A fitted model's guesses for real and hypothetical materials

Calculations on interstitial Al in SrAl2S4 (P21/c) with ML-r2SCAN with HSE06 band edges (remark: further charges may be stable) yield a (0/−1) acceptor level above the valence band of 3.44 eV.
With ML-r2SCAN with HSE06 band edges, we obtain for the Vac_O defect in orthorhombic La3AlO6 (#36) (remark: further charges may be stable) a (0/−1) acceptor level above the valence band of 5.28 eV.
Calculations on the Te_Cd defect in orthorhombic Cd4SeTe3 (#31) with ML-r2SCAN+rVV10 with HSE06 band edges (remark: further charges may be stable) yield a (0/−1) acceptor level above the valence band of 1.30 eV.
Calculations on Mg on Sn's site in Li2MgSnS4 (I-42m) with ML-r2SCAN with HSE06 band edges (remark: further charges may be stable) yield a (0/−1) acceptor level above the valence band of 1.28 eV.
With ML-DD-RSH-CAM, we obtain for Pt on Mg's site in Mg2Al2Se5 (P-3m1) (remark: further charges may be stable) a (0/−1) acceptor level above the valence band of 2.07 eV.
Calculations on the Li_Mg defect in tetragonal Mg2HgCdSe4 (#121) with ML-r2SCAN+rVV10 with HSE06 band edges (remark: further charges may be stable) yield a (0/−1) acceptor level above the valence band of 0.37 eV.
With ML-hybrid DFT (HSE06), we obtain for the Li_Zn defect in hexagonal zinc selenide (ZnSe) (#186) (remark: further charges may be stable) a (0/−1) acceptor level above the valence band of 0.09 eV.
Calculations on the Vac_S defect in orthorhombic zinc indium sulfide (ZnIn2S4) (#70) with ML-hybrid DFT (HSE06) (remark: further charges may be stable) yield a (0/−1) acceptor level above the valence band of 2.57 eV.